Machine-learning estimates for real and hypothetical materials.

Crystal & Space group & System & Method & Remark & Result \\
\hline
ordered Mg0.8Hg0.2Te & #186 & neutral Te monovacancy, μ_Te at the Te-rich limit & ML-r2SCAN & - & ΔE_f 1.98 eV \\
FeGa3(111)/RuGa2(111) heterostructure & - & - & ML-r²SCAN+rVV10 with HSE06 band edges & - & valence band lineup (film measured from the substrate) -0.81 eV \\
AcCu7W8O32 & C2 & - & ML-r²SCAN+U+rVV10 & - & estimated band gap 0.34 eV \\
F9Fr2GaTh & #139 & - & ML-r2SCAN & - & electronic contribution to the dielectric constant 2.31 \\
BeTe2Zn & #122 & temperature: 300 & ML-r²SCAN+rVV10 & - & r2SCAN-BTE orientationally averaged lattice thermal conductivity at 300 K in the isotopically pure limit 19.0 W/mK \\
NaO2Sn(11-1) & #12 & - & ML-r²SCAN+U & - & surface energy σ 0.46 J m⁻² \\
AgIn3P2Se2 & #115 & C on the P site, in the growth limit that most favours this defect & ML-r²SCAN+rVV10 with HSE06 band edges & further charges may be stable & energy of defect formation with the Fermi level at the gap centre 2.96 eV \\
YNi2(100)/ScAlO3(110) & - & - & ML-r²SCAN+rVV10 & this method failed a lab check & work of separation 2.29 J m⁻² \\